Estimated by a model fitted to DFT

Crystal  Space group  System  Functional  Remark  Result
alpha-quartz silicon dioxide  -  defect pair of a Sc-for-Si substitution and a S-for-O substitution (Sc(Si)–S(O))  ML-predicted hybrid DFT (HSE06)  shallow levels aren't counted  transition level ε(4+/3+) measured from the VBM 0.11 eV
wurtzite GaN  P63mc  Hf on Ga's site next to Ta on Ga's site  ML-hybrid DFT (HSE06)  shallow levels aren't counted  transition level ε(2+/+) measured from the VBM 2.37 eV